{"compound": "Bi2Te3(0001)/LaYO3(110) interface", "method": "ML-r2SCAN+rVV10", "remark": "this method failed a lab check", "ideal work of separation [J m-2]": 0.37}
{"compound": "KNb0.5Ta0.5O3/NaSbO3 heterostructure on LaAl0.5Ga0.5O3(001)", "method": "an ML model of a dielectric-dependent hybrid+SOC", "remark": "this method failed a lab check", "CBO (NaSbO3 relative to KTa0.5Nb0.5O3) [eV]": -0.38}